These calculated values have been blurred a little, so none is exact

Crystal; System; Functional; Remark; E_B (neutral) [eV]
α-quartz SiO2; F on O's site next to a vacancy of Si; approximate HSE06; the host may rearrange around F_O(0); 5.95